ML-r2SCAN shifted to the HSE06 gap predicts that monoclinic Pb3(BrO3)2Cl4 in C2/c, no. 15 has a linear absorption coefficient (direct transitions, 589 nm) of 0 per μm.
ML-r2SCAN+rVV10 shifted to the HSE06 gap predicts that orthorhombic Cs2KRbNi2Se6 in Cmc2_1, no. 36 has a linear absorption coefficient (direct transitions, 589 nm) of 10 per μm.
ML-r2SCAN+U shifted to the HSE06 gap gives monoclinic K2PuV4ReO16 in C2/m, no. 12 a linear absorption coefficient (direct transitions, 589 nm) of 1 per μm.
ML-r2SCAN+rVV10 shifted to the HSE06 gap gives orthorhombic AgPdAsSe3 in P2_12_12_1, no. 19 a linear absorption coefficient (direct transitions, 589 nm) of 33 per μm.